Calculated results with some random noise added

The H interstitial with charge +1 in Hf0.5Zr0.5O2 in hafnia's polar orthorhombic form, with Hf and Zr in alternate (001) planes was studied in approximate r2SCAN, where its rate-limiting migration barrier (within the (0 1 0) plane) equals 0.64 eV.
Within approximate HSE06, the nearest-neighbour configuration of the N-on-C substitution and S substituting for C in diamond (remark: N_C–S_C(-1) has rearranged away from the named sites) is found to have a thermodynamic +1/-1 level above the valence band of 3.98 eV.
Within approximate HSE06, P replacing a N atom paired with a F atom at an interstitial site in hexagonal GaN (remark: F_i can rearrange into a lower defect) is found to have an energy gain upon P_N(0) + F_i(+1) → P_N–F_i(+1) of 1.66 eV.
A single Cl atom replacing C next to an interstitial O atom in 4H-SiC (P63mc) was studied in approximate HSE06, where its binding energy of the pair in charge state +1 equals 3.04 eV.
Within approximate HSE06, F occupying one O site and one S atom in place of a host O atom on neighbouring sites in β-Ga2O3 (C2/m) is found to have an energy gain upon F_O(+1) + S_O(+2) → F_O–S_O(+3) of -0.36 eV.
As occupying one Si site as a nearest neighbour of N substituting for O in α-quartz SiO2 was studied in approximate HSE06, where its binding energy in the neutral charge state equals 3.41 eV.
Interstitially diffusing Mo with charge +2 in CaF2 (fluorite-type) was studied in approximate r2SCAN (remark: r2SCAN's barrier changed by -0.50 eV from the smaller supercell to the larger, so it may not be converged in the cell's size; The program warned of excitonic_instability at the lowest form or on the highest hop, so an electronic state may not be the lowest; At the highest saddle the closed shell isn't the lowest electronic state; If the spin changes on the way, to 2 unpaired electrons, the barrier in r2SCAN in the smaller cell could be as low as 3.77 eV; If the spin changes on the way, to 4 unpaired electrons, the barrier in r2SCAN could be as low as 2.74 eV; If the spin changes on the way, to 4 unpaired electrons, the barrier in HSE06 could be as low as 2.74 eV), where its hopping barrier for long-range diffusion (in all three dimensions) equals 4.7 eV.
Within approximate r2SCAN, Co_i carrying total charge 0 in Si (diamond-cubic, unpaired electrons: 1) is found to have a kinetic barrier to long-range diffusion (in all three dimensions) of 0.47 eV.
Within approximate HSE06, the nearest-neighbour pair of a single Si atom replacing Sc and Zr substituting for Sc in bixbyite Sc2O3 is found to have a complex binding energy, Si_Sc(-1) + Zr_Sc(+1) → Si_Sc–Zr_Sc(0) of 0.46 eV.
The first-neighbour pair formed by the In-on-Hf substitution and Cu at an interstitial site in m-HfO2 was studied in approximate HSE06, where its ε(+1/0) − E_V equals 2.67 eV.